According to ML-r2SCAN+rVV10 with HSE06 band edges, the RuAl (110)–1L BiOI interface (remark: this method failed a lab check) has an Ec − EF at the interface of -0.5 eV.
According to ML-r2SCAN+rVV10, Cs2YPaGe3S10 [P2/m] has a ΔHf of -1.3 eV atom⁻¹.
According to ML-r²SCAN, Co as a dilute alloying solute in Zr (zirconium) [P6/mmm] has an enthalpy of dissolution of the solute from its elemental form of 0.9 eV.
At the ML model of a learned potential level, amorphous Ge16Sb23Te23Se38 shows a density of 5.1 g cm⁻³.